## ZnSnO$_3$ in Pnma, (1 0 0) slab, from the bulk band edges
ML-r2SCAN meta-GGA results
ionization potential: 7.6 eV